Task: estimate the ML-r²SCAN result for Mg in Al at 450 K.
Answer: free energy of grain boundary segregation -0.34 eV

Q: What does ML-r²SCAN give for Rh solute in Al at 500 K?
A: The free energy of grain boundary segregation is -0.51 eV.

Q: What does ML-r²SCAN give for Hf solute in Cu at 450 K?
A: The free energy of grain boundary segregation is -0.87 eV.

Task: estimate the ML-r²SCAN result for Y in Ti at 600 K.
Answer: free energy of grain boundary segregation -0.26 eV

Task: estimate the ML-r²SCAN result for Au solute in Ti at 550 K.
Answer: free energy of grain boundary segregation -0.34 eV

Q: What does ML-r²SCAN give for C solute in Ni at 600 K?
A: The free energy of grain boundary segregation is -0.81 eV.

Q: What does ML-r²SCAN give for P solute in Ni at 500 K?
A: The free energy of grain boundary segregation is -1.06 eV.

Q: What does ML-r²SCAN give for Cl solute in W at 900 K?
A: The free energy of grain boundary segregation is -2.76 eV.

Q: What does ML-r²SCAN give for Pd solute in Au at 450 K?
A: The free energy of grain boundary segregation is -0.05 eV.

Q: What does ML-r²SCAN give for Ti solute in Pd at 500 K?
A: The free energy of grain boundary segregation is -0.03 eV.

Task: estimate the ML-r²SCAN result for Na solute in Ta at 600 K.
Answer: free energy of grain boundary segregation -1.02 eV

Task: estimate the ML-r²SCAN result for Hg solute in Pt at 550 K.
Answer: free energy of grain boundary segregation -0.35 eV

Q: What does ML-r²SCAN give for Bi in Ta at 600 K?
A: The free energy of grain boundary segregation is -0.74 eV.

Q: What does ML-r²SCAN give for Sc in Co at 700 K?
A: The free energy of grain boundary segregation is -0.78 eV.

Q: What does ML-r²SCAN give for Ir solute in Au at 500 K?
A: The free energy of grain boundary segregation is -0.06 eV.

Task: estimate the ML-r²SCAN result for Be solute in Ni at 800 K.
Answer: free energy of grain boundary segregation -0.38 eV